Estimates, from a fitted model

# ML-estimated band gap [electronvolts]; ML-estimated Debye temperature θ_D [K]; ML-estimated bulk modulus B [GPa]; ML-estimated ε_∞; ML-estimated shear modulus μ [GPa]
Li8HfO6 6.05 652 90 3.12 67
Ga5Ge(BiSe3)4 1.13 187 34 10.5 18.0
RbZr0.1W1.9O6 3.18 313 90 4.25 46.9
FeSbSe 0.26 407 100 22.6 86
KRb2BiCl6 3.28 160 16 2.96 7.8
In0.05Ga0.95Mo4Se8 0.55 277 80 11.0 39.8
TiTe3S8 1.14 203 20 8.9 13.3
Yb2CdO4 4.11 349 140 3.93 52
NaLiZnO2 3.88 505 75 3.05 42.9
Ba2MnSi2S6O 3.58 267 47 4.26 20.2
ErAsS4 2.37 252 43 5.9 19.8
Co(PO2)2 3.66 406 56 3.10 28.7
Sn0.42Ca0.58Se 1.28 244 47 9.7 25.5
Sb1.7As0.3I4AuF16 2.14 150 15 2.94 7.3
GdSn3F9 4.53 214 30 3.01 14.9
Li0.02K1.98S5 2.40 212 15 4.06 7.9
ZnGe0.92Cu2Sn0.08S4 (I-4, no. 82) 2.07 343 80 7.0 34.7
CsSb2S3.4O0.6 2.10 167 19 6.1 11.0
KBi2Br7 2.69 111 14 4.60 5.9
NaCa3TaO6 (R-3c, no. 167) 4.74 457 100 3.53 62
Y3In0.3Ga0.7S6 2.77 311 75 5.7 30.2
BaFeAgSe3 (Cmcm, no. 63) 0.77 186 37 7.7 16.5
K3Te20Ge7Ga3 0.95 156 20 8.9 10.6
Ge0.01Pb0.99Se0.97S0.03 0.24 166 51 22.6 26.0